Estimates, from a fitted model

# ML-estimated formation enthalpy [eV/atom]; ML-estimated atomic volume [Å³]
I4/mmm Cs2F8U: -3.4 20.0
UTeS$_5$: -0.77 25.0
UNb$_4$: 0.00 19.45
AmHg$_{15}$Br$_9$O$_{21}$: -0.56 19.17
Rb$_2$ThCl$_6$: -2.5 31.4
UIn: -0.17 25.5